Machine-learning estimates, not calculations

Lu_int(+3) in BAs (space group F-43m) (zinc-blende) was studied in surrogate HSE06, where its migration barrier equals 2.44 eV.

The 1NN complex of Zr at a site normally held by Si with Re substituting for Si in α-quartz SiO2 (space group P3221) was studied in ML-predicted HSE06 (remark: shallow levels aren't counted), where its 0/-1 level relative to the VBM equals 5.99 eV.

The H interstitial and C occupying one Hf site on neighbouring sites in polar orthorhombic HfO2 was studied in estimated HSE06 (remark: shallow levels aren't counted), where its transition level above valence band (+2/+1) equals 0.7 eV.

Within ML-predicted HSE06, one Ge atom in place of a host Mo atom and N substituting for S side by side in 2H-MoS2 (space group P63/mmc) (remark: shallow levels aren't counted) is found to have a ε(0/-1) referenced to the valence band edge of 0.17 eV.

Within ML-predicted HSE06, the 1NN complex of the Sr-on-Zn substitution with Lu at a site normally held by Zn in zinc-blende ZnSe is found to have a binding energy in the neutral charge state of 0.01 eV.

A single F interstitial with Ag at a site normally held by Cd as its nearest neighbour in zinc-blende CdTe (space group F-43m) was studied in surrogate HSE06, where its charge-conserving binding energy for Ag_Cd(-1) + F_i(+1) → Ag_Cd–F_i(0) equals 0.36 eV.

Within surrogate HSE06, the nearest-neighbour pair of Si on the In sublattice and the Fe interstitial in bixbyite In2O3 (space group Ia-3) (remark: shallow levels aren't counted) is found to have a (+3/+2) level measured from the valence band maximum of 1.77 eV.

Be(i), q = +2 in rhombohedral LaAlO3 was studied in surrogate HSE06, where its migration enthalpy equals 1.31 eV.

A vanadium interstitial defect neighboring an As-for-Mg substitution in MgO was studied in ML-predicted HSE, where its binding energy of the complex (Fermi energy at mid-gap, energy released on pairing) equals 0.14 eV.

As migration by the interstitial mechanism in C (space group Fd-3m) (diamond-cubic, charge +3) was studied in ML-estimated HSE06, where its long-range migration barrier equals 4.01 eV.

Within ML-predicted HSE06, a complex of a Sr_Ge substitution and Zn substituting for Ge in rutile GeO2 is found to have a binding energy for all-neutral constituents of 1.64 eV.

Substitutional Si on the O site paired with one Ca atom in place of a host Ga atom at nearest-neighbour distance in beta-Ga2O3 (space group C2/m) was studied in ML-HSE06, where its pair binding energy (Ca_Ga(-1) + Si_O(+1) → Ca_Ga–Si_O(0)) equals 0.82 eV.